ML-r2SCAN+rVV10 gives Sc(0001)/WSe2 monolayer a unrelaxed work of separation of 1.82 J/m².
ML-r2SCAN+rVV10 gives HfN(100)/SnO monolayer a unrelaxed work of separation of 1.18 J/m².
ML-r2SCAN+rVV10 predicts that Pt3Sn(111)/SnS monolayer has a unrelaxed work of separation of 1.67 J/m².
ML-r2SCAN+rVV10 gives TaN(100)/SnS monolayer a unrelaxed work of separation of 2.64 J/m².
ML-r2SCAN+rVV10 gives Ti3C2Cl2/ZrNCl monolayer a unrelaxed work of separation of 0.23 J/m².
ML-r2SCAN+rVV10 predicts that Cd(10-10)/ZrNCl monolayer has a unrelaxed work of separation of 0.29 J/m².
ML-r2SCAN+rVV10 gives NiAl(110)/MoTe2 monolayer a unrelaxed work of separation of 0.78 J/m².
ML-r2SCAN+rVV10 gives TaSe2/BiOBr monolayer a unrelaxed work of separation of 0.23 J/m².
ML-r2SCAN+rVV10 predicts that Pt(100)/ZrS3 monolayer has a unrelaxed work of separation of 2.35 J/m².
ML-r2SCAN+rVV10 predicts that Ga(010)/SnSe monolayer has a unrelaxed work of separation of 1.05 J/m².
ML-r2SCAN+rVV10 gives Os(0001)/WSSe monolayer (Se side down) a unrelaxed work of separation of 1.15 J/m².
ML-r2SCAN+rVV10 predicts that Pb(111)/PbI2 monolayer has a unrelaxed work of separation of 0.25 J/m².
ML-r2SCAN+rVV10 gives monolayer HfSe2 on IrO2(110) a unrelaxed work of separation of 0.39 J/m².
ML-r2SCAN+rVV10 predicts that Cd(10-10)/InSe monolayer has a unrelaxed work of separation of 0.34 J/m².
ML-r2SCAN+rVV10 gives Au(100)/PbI2 monolayer a unrelaxed work of separation of 0.44 J/m².
ML-r2SCAN+rVV10 predicts that monolayer BiOBr on Os(0001) has a unrelaxed work of separation of 0.50 J/m².